Estimates for ideal, clean interfaces

estimated r2SCAN+rVV10 gives Pm-3m NiAl(110) on Pm-3n Mo3Ga(110) a work of interfacial separation of 4.29 J/m2.
estimated r2SCAN+rVV10 predicts that Co(0001) in contact with MoN-terminated MoN(11−20) (remark: this method has passed no lab check, and failed one on pairs that react) has a work of separation (WoS) of 3.54 J/m2.
estimated r2SCAN+rVV10 gives L12 ThRh$_3$(110) grown on cubic InP(110) (remark: this method failed a lab check: work of separation) a work of interfacial separation of 3.63 J/m2.
estimated r2SCAN+rVV10 gives tetragonal Zr$_3$Si(110) grown on hexagonal ZnO(10-10) (remark: this method failed a lab check: work of separation) a work of interfacial separation of 3.38 J/m2.
estimated r2SCAN+rVV10 gives Pm-3m ScRh3(100) on P63/mmc La(0001) a work of interfacial separation of 4.25 J/m2.
estimated r2SCAN+rVV10 predicts that Pnma PdGe(111) on Fm-3m Pd(100) has a work of interfacial separation of 3.78 J/m2.
estimated r2SCAN+rVV10 gives Pm-3m Ti3AlN(110) on Pnma CaSnO3(010) (remark: this method failed a lab check: work of separation) a work of interfacial separation of 4.63 J/m2.
estimated r2SCAN+rVV10 gives Fm-3m MgO(100) on Ibam Ba2ZnAs2(010) a work of interfacial separation of 0.45 J/m2.
estimated r2SCAN+rVV10 gives cubic Ir(110) grown on tetragonal Sr$_2$ZnN$_2$(110) (remark: this method failed a lab check: work of separation) a work of interfacial separation of 2.37 J/m2.
estimated r2SCAN+rVV10 gives Cu(001) in contact with Ti-terminated Ti$_2$SC(0001) (remark: this method has passed no lab check, and failed one on pairs that react) a work of separation (WoS) of 3.94 J/m2.
estimated r2SCAN+rVV10 predicts that trigonal Ni$_2$In$_3$(01-11) grown on cubic HoTe(100) has a work of interfacial separation of 1.29 J/m2.
estimated r2SCAN+rVV10 predicts that rhombohedral SrSn$_2$As$_2$(0001) grown on rhombohedral ZnGeO$_3$(0001) (remark: this method failed a lab check: work of separation) has a work of interfacial separation of 0.47 J/m2.
estimated r2SCAN+rVV10 predicts that Pmn21 Cu2ZnSiS4(010) on R-3m BaSiF6(11-20) has a work of interfacial separation of 0.26 J/m2.
estimated r2SCAN+rVV10 gives hexagonal SrAs(10-10) grown on orthorhombic Ag$_2$SeO$_4$(011) a work of interfacial separation of 1.73 J/m2.
estimated r2SCAN+rVV10 predicts that TaN(10-10) [P-6m2] grown on cubic HoTl(110) has a work of interfacial separation of 2.3 J/m2.
estimated r2SCAN+rVV10 predicts that cubic BaZrO$_3$(110) grown on cubic PbS(110) has a work of interfacial separation of 1.02 J/m2.